Machine-learning estimates, not calculations

Crystal & Case & Theory & Binding energy (positive if bound) for neutral pair from neutral constituents [eV] \\
\hline
diamond (carbon) & cobalt–iron defect pair (Co$_{i}$–Fe$_{i}$) & ML-predicted DFT-HSE06 & 1.75 \\
m-hafnium oxide & barium–strontium defect pair (Ba$_{Hf}$–Sr$_{Hf}$) & ML-estimated DFT-HSE06 & 1.71 \\